amorphous Hf68Nb19Ni13 oxide; ML-r²SCAN+rVV10 (remark: a learned potential made the glass); Young's modulus E 132 GPa
Si₂₅.₈Y₈.₄P₂.₂O₅₁.₅N₁₂.₁ glass; ML-r²SCAN+rVV10 (remark: a learned potential made the glass); Young's modulus E 98 GPa
amorphous Si42Mo33Y25 oxide; ML-r²SCAN+rVV10 (remark: a learned potential made the glass); Young's modulus E 62 GPa
Ni₉H glass (ρ = 2.375 g/cm³); ML-r²SCAN+rVV10 (remark: a learned potential made the glass); Young's modulus E 158 GPa
amorphous Sn45As7Te48; ML-r²SCAN+rVV10 (remark: a learned potential made the glass); Young's modulus E 26 GPa
zinc tin gallium silicon oxide glass (Zn₀.₃₂Sn₀.₃Ga₀.₂₇Si₀.₁₁O₁.₅₄₅); ML-r²SCAN+rVV10 (remark: a learned potential made the glass); Young's modulus E 107 GPa
indium zinc magnesium oxide glass (In₀.₅₉Zn₀.₃₄Mg₀.₀₇O₁.₂₉₅); ML-r²SCAN+rVV10 (remark: a learned potential made the glass); Young's modulus E 105 GPa
indium titanium oxide glass (In₀.₇₅Ti₀.₂₅O₁.₆₂₅); ML-r²SCAN+rVV10 (remark: a learned potential made the glass); Young's modulus E 110 GPa
amorphous Ca69Zr31 oxynitride with 44% N; ML-r²SCAN+rVV10 (remark: a learned potential made the glass); Young's modulus E 82 GPa
amorphous Y42Si33Ti15Hf10 oxide; ML-r²SCAN+rVV10 (remark: a learned potential made the glass); Young's modulus E 103 GPa
S-Ge-Sb-Se glass (32 at.% Ge, 12 at.% Sb and 8 at.% Se, balance S); ML-r²SCAN+rVV10 (remark: a learned potential made the glass); Young's modulus E 25 GPa
Si-P-Al-O glass (cation ratio Si:P:Al = 86:9:5); ML-r²SCAN+rVV10 (remark: a learned potential made the glass); Young's modulus E 66 GPa
Fe-B-Ti-Co glass (16 at.% B, 12 at.% Ti and 11 at.% Co, balance Fe); ML-r²SCAN (remark: a learned potential made the glass; the modulus is about 15% above a fully relaxed glass's); Young's modulus E 159 GPa
zinc gallium germanium indium oxide glass (Zn₀.₆Ga₀.₁₅Ge₀.₁₂In₀.₁₃O₁.₂₆); ML-r²SCAN+rVV10 (remark: a learned potential made the glass); Young's modulus E 93 GPa
hafnium tantalum silicon oxide glass (Hf₀.₅Ta₀.₄₃Si₀.₀₇O₂.₂₁₅); ML-r²SCAN+rVV10 (remark: a learned potential made the glass); Young's modulus E 114 GPa
Se-Si-Zn-Te glass (20 at.% Si, 12 at.% Zn and 8 at.% Te, balance Se); ML-r²SCAN+rVV10 (remark: a learned potential made the glass); Young's modulus E 17 GPa
amorphous Co74Ba17Ti9 oxide; ML-r²SCAN+rVV10 (remark: a learned potential made the glass); Young's modulus E 74 GPa
amorphous Pb87As13 oxide; ML-r²SCAN+rVV10 (remark: a learned potential made the glass); Young's modulus E 30 GPa
amorphous C43Hf43Sc14; ML-r²SCAN (remark: a learned potential made the glass; the modulus is about 15% above a fully relaxed glass's); Young's modulus E 150 GPa
La-Sn-B-W glass (12 at.% Sn, 7 at.% B and 6 at.% W, balance La); ML-r²SCAN (remark: a learned potential made the glass; the modulus is about 15% above a fully relaxed glass's); Young's modulus E 33 GPa
amorphous Si63Mg37 oxynitride with 12% N; ML-r²SCAN+rVV10 (remark: a learned potential made the glass); Young's modulus E 103 GPa
amorphous Mg86B9Y5 oxynitride with 85% N; ML-r²SCAN+rVV10 (remark: a learned potential made the glass); Young's modulus E 108 GPa
amorphous Sn95Hf5 oxide; ML-r²SCAN+rVV10 (remark: a learned potential made the glass); Young's modulus E 129 GPa
Si-Mo-B-N glass (17 at.% Mo, 17 at.% B and 9 at.% N, balance Si, ρ = 2.721 g/cm³); ML-r²SCAN+rVV10 (remark: a learned potential made the glass); Young's modulus E 181 GPa